Estimated by a model fitted to DFT

formula  symmetry  case  method  remark  result
wurtzite GaN  P63mc  Be on Ga's site next to Re on Ga's site  estimated HSE06  shallow levels aren't counted  (0/−1) defect level above the top of the valence band 2.97 eV
4H-SiC  -  C vacancy complexed with Sb incorporated on the Si sublattice  ML-estimated HSE06  -  binding energy of the complex for (Sb_Si–V_C)^•• from Sb_Si^• + V_C^• (> 0 is attractive) 0.95 eV
2H-WSe2  -  Cl interstitial complexed with Al incorporated on the W sublattice  surrogate HSE06  -  binding energy of the complex for (Al_W–Cl_i)^× from Al_W′ + Cl_i^• (> 0 is attractive) 1.2 eV
alpha-Al2O3  R-3c  Cl on O's site next to Fe on Al's site  surrogate HSE06  -  binding energy of the complex for Fermi level at the conduction band minimum (> 0 is attractive) 1.24 eV
zinc-blende CdTe  F-43m  Hf on Cd's site next to interstitial K  estimated HSE06  -  binding energy of the complex for Fermi level in the middle of the gap (> 0 is attractive) -0.54 eV
monoclinic HfO2  #14  Zr incorporated on the Hf sublattice complexed with Mn incorporated on the Hf sublattice  ML-predicted HSE06  shallow levels aren't counted  (−2/−3) defect level above the top of the valence band 5.1 eV
beta-Ga2O3  #12  Zn incorporated on the Ga sublattice complexed with Mo incorporated on the Ga sublattice  ML-estimated HSE06  shallow levels aren't counted  (+1/0) defect level above the top of the valence band 2.48 eV
α-quartz SiO2  P3221  Nb on Si's site next to Te on O's site  surrogate HSE06  -  binding energy of the complex for (Nb_Si–Te_O)′ from Nb_Si′ + Te_O^× (> 0 is attractive) 1.46 eV
quartz-type GeO2  -  Na interstitial complexed with Mo incorporated on the Ge sublattice  ML-HSE06  shallow levels aren't counted  (+1/−1) defect level above the top of the valence band 4.73 eV
tetragonal ZrO2  -  interstitial Na diffusion, charge state +1  ML-r²SCAN  -  migration barrier 1.98 eV
periclase (MgO)  -  Cu incorporated on the Mg sublattice complexed with Ca incorporated on the Mg sublattice  estimated HSE06  -  binding energy of the complex for Fermi level at the conduction band minimum (> 0 is attractive) 0.14 eV
h-BN  #194  Li interstitial complexed with K incorporated on the B sublattice  surrogate HSE06  -  binding energy of the complex for Fermi level at the valence band maximum (> 0 is attractive) -0.02 eV
rhombohedral YOF  -  interstitial Mn diffusion, charge state +1  ML-HSE06  -  migration barrier 1.33 eV
fluorite-type CaF2  -  interstitial Be diffusion, charge state +2  ML-estimated r²SCAN  -  migration barrier 1.37 eV
diamond cubic Si  Fd-3m  Ag on Si's site next to interstitial Mn  surrogate HSE06  shallow levels aren't counted  (0/−1) defect level above the top of the valence band 0.97 eV
zinc-blende InP  -  Ge incorporated on the In sublattice complexed with Ba incorporated on the In sublattice  surrogate HSE06  -  binding energy of the complex for neutral pair from neutral constituents (> 0 is attractive) 1.64 eV
β-Si3N4  -  Zr incorporated on the Si sublattice complexed with C incorporated on the Si sublattice  ML-HSE06  -  binding energy of the complex for (C_Si–Zr_Si)^• from C_Si^• + Zr_Si^× (> 0 is attractive) 1.03 eV
rhombohedral perovskite LaAlO3  -  Si incorporated on the O sublattice complexed with N incorporated on the O sublattice  surrogate HSE06  -  binding energy of the complex for (N_O–Si_O)′′ from N_O′ + Si_O′ (> 0 is attractive) 0.11 eV
ordered ferroelectric Hf0.5Zr0.5O2  -  interstitial As diffusion, charge state +1  ML-estimated r²SCAN  -  migration barrier 1.23 eV
bixbyite In2O3  -  H interstitial complexed with S incorporated on the O sublattice  ML-HSE06  shallow levels aren't counted  (+5/+3) defect level above the top of the valence band 0.53 eV
cubic GaAs  -  Li interstitial complexed with La incorporated on the Ga sublattice  ML-predicted HSE06  -  binding energy of the complex for Fermi level at the valence band maximum (> 0 is attractive) 0.16 eV
bixbyite Y2O3  -  interstitial B diffusion, charge state +1  ML-r²SCAN  -  migration barrier 1.44 eV
wurtzite AlN  -  C interstitial complexed with Zn incorporated on the Al sublattice  ML-predicted HSE06  shallow levels aren't counted  (−2/−3) defect level above the top of the valence band 4.5 eV